Rough figures, taken from calculations and perturbed at random.

The approximate DFT-HSE06 result for the trap level Et − Ev (0/1+) of a scandium–strontium defect pair (Sc_Hf–Sr_Hf) in HfZrO4 (Pc, #7, ordered mixed crystal) (remark: the host may rearrange around Sc_Hf–Sr_Hf(+1)) is about -0.05 eV.
Result for a boron–zirconium defect pair (B_Al–Zr_Al) in w-AlN (remark: some electrons of B_Al–Zr_Al(-2) may be the host's own), approximate DFT-r2SCAN level, trap level Et − Ev (2−/1−): 5.07 eV.
The approximate DFT-r2SCAN result for the trap level Et − Ev (2+/3+) of Ga on Al's site next to a vacancy of N in wurtzite AlN (P63mc) is about 0.1 eV.
Going by approximate DFT-HSE06, the trap level Et − Ev (0/2+) for an yttrium–hydrogen defect pair (Y_Ca–H_i) in cubic CaF2 (remark: Y_Ca–H_i(+2) is lower with its parts further apart) should be about 4.94 eV.
